Machine-learning estimates, not calculations

We ran ML-predicted r²SCAN+rVV10 on I4/m Ti4O5(100) on Pm-3m Pd3Sn(100) and found that its ideal work of separation (W_sep) is 2.98 J m-2.
We ran ML-predicted r²SCAN+rVV10 on Pm-3m NbIr3(110) on Pm-3m HfRu(100) and found that its ideal work of separation (W_sep) is 5.72 J m-2.
We ran ML-predicted r²SCAN+rVV10 on the CsCl-type TiRe(100)/tetragonal BPO4(100) interface (remark: this method failed a lab check: work of separation) and found that its ideal work of separation (W_sep) is 1.06 J m-2.
We ran ML-predicted r²SCAN+rVV10 on the body-centered cubic Nb(110)/tetragonal BaTe2(112) interface (remark: this method failed a lab check: work of separation) and found that its ideal work of separation (W_sep) is 2.12 J m-2.
We ran ML-predicted r²SCAN+rVV10 on the tetragonal LaCuOSe(101)/cubic NaCl(100) interface and found that its ideal work of separation (W_sep) is 0.46 J m-2.
We ran ML-predicted r²SCAN+rVV10 on Pm-3m RuAl(100) on F-43m TiNiSn(110) (remark: this method failed a lab check: work of separation) and found that its ideal work of separation (W_sep) is 4.66 J m-2.
We ran ML-predicted r²SCAN+rVV10 on the MgCu2-type ZrW2(110)/cubic La(100) interface and found that its ideal work of separation (W_sep) is 3.23 J m-2.
We ran ML-predicted r²SCAN+rVV10 on the hexagonal Be(0001)/rhombohedral MgPdF6(01-12) interface (remark: this method failed a lab check: work of separation) and found that its ideal work of separation (W_sep) is 2.77 J m-2.